Surrogate-model predictions

crystal & space group & system & theory & result \\
\hline
bixbyite Sc2O3 & - & extra H atom between lattice sites with the Li_Sc substitutional defect as its nearest neighbour & ML-predicted HSE06 & binding energy associated with Li_Sc(-1) + H_i(+1) → Li_Sc–H_i(0) 0.97 eV \\
diamond (C) & - & complex of interstitial vanadium and substitutional lithium & ML-predicted HSE06 & binding energy (energy cost of separating the pair) for neutral pair from neutral constituents 7.64 eV \\
hexagonal GaN & - & complex of a C_N substitution and Ca replacing a Ga atom & estimated HSE06 & binding energy (positive if they attract) (between neutral defects) 0.76 eV \\
rutile GeO2 & - & vacancy on the O sublattice and an interstitial Cr atom side by side & ML-estimated HSE06 & binding energy for E_F pinned at mid-gap 0.11 eV \\
monoclinic HfO2 & - & first-neighbour pair formed by the Li interstitial and As on the O sublattice & ML-HSE06 & energy released by the reaction As_O(+3) + Li_i(+1) → As_O–Li_i(+4) -0.2 eV \\
zinc-blende GaAs & - & Si on As's site next to interstitial Be & surrogate HSE06 & fixed-charge binding energy (q = +1) 0.95 eV \\
α-quartz SiO2 & - & nearest-neighbour pair of Se at a site normally held by O and Al substituting for Si & ML-HSE06 & pair binding energy (Al_Si(+1) + Se_O(+2) → Al_Si–Se_O(+3)) 3.95 eV \\
germanium & - & nearest-neighbor pair of a Na interstitial and a N atom occupying a Ge site & ML-HSE06 & E_B (neutral) 1.28 eV \\
monoclinic ZrO2 & - & extra Mn atom between lattice sites as a nearest neighbour of Y substituting for Zr & surrogate HSE06 & equilibrium binding energy at the conduction band's bottom -0.02 eV \\
rock-salt MgO & - & B on Mg's site next to I on O's site & ML-HSE06 & binding energy in the neutral charge state 2.99 eV \\
zinc-blende ZnSe & F-43m & Fe on Zn's site next to Li on Zn's site & ML-HSE06 & binding energy when E_F lies at the valence band's top 0.43 eV \\
2H-WS2 & P63/mmc & Be on W's site next to interstitial Co & ML-estimated HSE06 & binding energy (positive if they attract) (Fermi level at the conduction band's bottom) 1.68 eV \\
h-BN & P63/mmc & one Cu atom in place of a host B atom as a nearest neighbour of the Ga_B substitutional defect & ML-estimated HSE06 & binding energy (positive if they attract) (Cu_B(-1) + Ga_B(0) → Cu_B–Ga_B(-1)) 0.31 eV \\
wurtzite AlN & - & Hf_Al substitution next to In in place of one Al atom & estimated HSE06 & stabilization energy of the pair in Hf_Al(+1) + In_Al(0) → Hf_Al–In_Al(+1) -0.02 eV \\
wurtzite ZnO & - & interstitial fluorine beside copper at a zinc site & estimated HSE06 & binding energy (positive if they attract) (between neutral defects) 0.49 eV \\
theta-Al2O3 & C2/m & V_O defect next to a single I atom replacing O & ML-predicted HSE06 & neutral binding energy 1.54 eV \\
beta-Ga2O3 & C2/m & substitutional Cl on the O site immediately neighbouring one As atom in place of a host Ga atom & ML-estimated HSE06 & binding energy for E_F pinned at mid-gap -1.03 eV \\
rutile SnO2 & - & rhenium substituting for tin next to a Mn_i interstitial & estimated HSE06 & binding energy with the Fermi level at mid-gap -1.31 eV \\
InGaZnO4 & P2/m & one Sb atom in place of a host Zn atom and a single Hf atom replacing In side by side, an ordered alloy & ML-estimated HSE06 & binding energy associated with Hf_In(+1) + Sb_Zn(+3) → Hf_In–Sb_Zn(+4) -0.65 eV \\
CuAu-type InGaAs2 & - & Be on Ga's site next to La on Ga's site, an ordered alloy & ML-estimated HSE06 & fixed-charge binding energy (q = -1) 0.2 eV \\
β-Si3N4 & - & Y occupying one Si site paired with Hf substituting for Si at nearest-neighbour distance & ML-predicted HSE06 & E_B (neutral) 0.24 eV \\
4H-SiC & P63mc & 1NN complex of interstitial Be with S on the C sublattice & estimated HSE06 & binding energy (positive if they attract) (Fermi level at the valence band's top) -1.9 eV \\
cuprite Cu2O & - & complex of P occupying one O site and N occupying one O site at nearest-neighbour separation & ML-estimated HSE06 & complex binding energy, N_O(0) + P_O(0) → N_O–P_O(0) 0.93 eV \\
rhombohedral LaAlO3 & R-3c & Ba on Al's site next to interstitial vanadium (V, which isn't a vacancy) & ML-estimated hybrid DFT (HSE06) & binding energy of the complex (neutral defects, positive means attraction) 3.67 eV \\
tetragonal SnO & - & K occupying one Sn site in the first coordination shell of the Li interstitial & ML-predicted HSE06 & fixed-charge binding energy (q = 0) 0.37 eV \\
Si2N2O & Cmc21 & Ca on Si's site next to Cl on O's site & estimated HSE06 & E_B (neutral) 5.51 eV \\
2H-MoS2 & P63/mmc & Zn_Mo-Co_i complex & ML-estimated HSE06 & binding energy (positive if they attract) (Zn_Mo(-3) + Co_i(+1) → Zn_Mo–Co_i(-2)) 1.59 eV \\
diamond cubic Si & Fd-3m & interstitial N next to interstitial vanadium (V, which isn't a vacancy) & surrogate hybrid DFT (HSE06) & binding energy (positive if they attract) (between neutral defects) 2.41 eV \\
zircon, ZrSiO4 & - & Al on Zr's site next to Li on Zr's site & ML-HSE06 & charge-neutral pair binding energy 1.11 eV \\
zinc-blende SiGe & F-43m & one C atom in an interstitial position next to Co at an interstitial site, an ordered alloy & ML-HSE06 & binding energy (positive if they attract) (C_i(-1) + Co_i(+1) → C_i–Co_i(0)) 1.16 eV \\
bixbyite In2O3 & - & P_O-Sc_In pair & ML-predicted HSE06 & complex binding energy for total charge +3 0.5 eV \\
HfZrO4 & Pc & B_Hf-F_O pair, an ordered alloy & estimated HSE06 & binding energy (positive if they attract) (Fermi level at the host's own trapped hole's level) 0.4 eV \\